Estimates, from a fitted model

# ML-estimated melting point [K]; ML-estimated θ_D [kelvin]
Li2SiCl6, 509, 243
KNbSiO [R3m], 1433, 354
Rh4C3, 1498, 395
Rb3As5O9, 748, 200
ScBr3 (scandium bromide) [R32], 1027, 169
Fe3In, 1420, 291
Nb2S3, 1728, 357
Er5Br6Cl9, 1063, 154